Li4ScCl7 (C2/m) was studied in ML-r²SCAN, where its average electron effective mass equals 4.8 m_e. CoAlN2 (Pmc21) was studied in ML-r2SCAN, without spin-orbit coupling, over all directions, where its average electron effective mass equals 2.09 m_e. Cs4Ca21HfMg7Te32 (P2/c) was studied in ML-HSE06+SOC, where its average electron effective mass equals 0.87 m_e. GdI3 (R-3) was studied in ML-r2SCAN+rVV10, where its average electron effective mass equals 8.2 m_e. Within ML-r2SCAN+rVV10, Pr2O2Te (I4/mmm) is found to have an average electron effective mass of 1.81 m_e. C16H15La3 (P-1) was studied in ML-r2SCAN+rVV10, where its average electron effective mass equals 3.4 m_e. KMoIrWO8 (C2/m) was studied in ML-r²SCAN, where its average electron effective mass equals 2.38 m_e. Li6Ca2Gd2Mg3W6O29 (P-1) was studied in ML-r²SCAN, where its average electron effective mass equals 4.6 m_e. Within ML-r²SCAN, Ra6Y2V3SbO18 (Fm-3m) is found to have an average electron effective mass of 4.4 m_e. La3Bi5O12 (P21/m) was studied in ML-r²SCAN, where its average electron effective mass equals 1.36 m_e. Ca2InGaF8 (P31m) was studied in ML-r²SCAN, where its average electron effective mass equals 0.89 m_e. Sc2S3 (Imma) was studied in ML-r²SCAN, where its average electron effective mass equals 0.56 m_e. Within ML-r2SCAN+rVV10, Cu3NbTe2S2 (Cmm2) is found to have an average electron effective mass of 1.02 m_e. Mg3Te2H2Se5O5 (P43212) was studied in ML-r²SCAN, where its average electron effective mass equals 1.29 m_e. Within ML-r2SCAN+rVV10, Zn3H5CdNO2S (P212121) is found to have an average electron effective mass of 0.34 m_e. Ca3Al2(SeO3)6 (R-3c) was studied in ML-r²SCAN, where its average electron effective mass equals 3.1 m_e. Within ML-r2SCAN+U+rVV10, KHgCrCl6 (Fdd2) is found to have an average electron effective mass of 6.3 m_e. SrAgIrF6 (P-31c) was studied in ML-r²SCAN, where its average electron effective mass equals 0.63 m_e. Within ML-r²SCAN, Mg3Al5CrTeS14 (P63mc) is found to have an average electron effective mass of 2.24 m_e. Within ML-r2SCAN+rVV10, C18H20B2F6BaN12Gd (P-1) is found to have an average electron effective mass of 15.1 m_e. Within ML-r2SCAN+rVV10, Rb4MgCd3Cl12 (Im-3m) is found to have an average electron effective mass of 0.37 m_e. SrRuAlO5 (C2/c) was studied in ML-r²SCAN, where its average electron effective mass equals 1.88 m_e. ZnGe4Mo2O12 (C2) was studied in ML-r2SCAN+U, where its average electron effective mass equals 0.42 m_e. Within ML-r²SCAN, Rb6BaO4 (P63mc) is found to have an average electron effective mass of 0.47 m_e. AgPbBr3 (Cmcm) was studied in ML-r2SCAN+rVV10, where its average electron effective mass equals 0.55 m_e. MgZn2GaN3 (R3m) was studied in ML-r²SCAN, where its average electron effective mass equals 0.132 m_e. SnAgF4 (I41/a) was studied in ML-r²SCAN, where its average electron effective mass equals 1.48 m_e. Ag2MgTiSe4 (I-4) was studied in ML-r²SCAN, where its average electron effective mass equals 1.45 m_e. Within ML-r²SCAN, ThAl4Cd2Se9S (P21) is found to have an average electron effective mass of 1.15 m_e. Cs2AgGa3F12 (R-3m) was studied in ML-r2SCAN+U, where its average electron effective mass equals 0.52 m_e. V9Nb7O32 (P-1) was studied in ML-r2SCAN+U, where its average electron effective mass equals 7.8 m_e. Within ML-r2SCAN+rVV10, Cs4Ca4Sc4I3Br21 (C2) is found to have an average electron effective mass of 8.9 m_e.